Values estimated by a neural network (not first-principles results):

glassy As10Se37S53 | ML-r2SCAN+D3 (remark: a learned potential made the glass) | form. energy: 0.07 eV/atom
glassy (SiO2)0.644(Sc2O3)0.13(SrO)0.226 | ML-r²SCAN (remark: a learned potential made the glass) | form. energy: -3.20 eV/atom
amorphous As27Sb12Ge10Te42Se9 | ML-r2SCAN+D3 (remark: a learned potential made the glass) | form. energy: 0.05 eV/atom
glassy Ga15Ge14S71 | ML-r2SCAN+D3 (remark: a learned potential made the glass) | form. energy: -0.31 eV/atom
amorphous Ge17Ga11Se54Te18 | ML-r2SCAN+D3 (remark: a learned potential made the glass) | form. energy: -0.21 eV/atom
glassy Ga14As27Se59 | ML-r2SCAN+D3 (remark: a learned potential made the glass) | form. energy: -0.21 eV/atom
glassy Ga8Se26S66 | ML-r2SCAN+D3 (remark: a learned potential made the glass) | form. energy: -0.04 eV/atom
glassy Ga29As23Sb35Te13 | ML-r2SCAN+D3 (remark: a learned potential made the glass) | form. energy: -0.16 eV/atom
amorphous Si49Ta37Mg14 oxynitride with 40% N | ML-r²SCAN (remark: a learned potential made the glass) | form. energy: -2.10 eV/atom
glassy Al0.54Si0.46O1.174N0.371 | ML-r²SCAN (remark: a learned potential made the glass) | form. energy: -2.51 eV/atom
glassy Ge35Sb18Te47 | ML-r2SCAN+D3 (remark: a learned potential made the glass) | form. energy: 0.06 eV/atom
glassy Si7As19Te55Se19 | ML-r2SCAN+D3 (remark: a learned potential made the glass) | form. energy: 0.03 eV/atom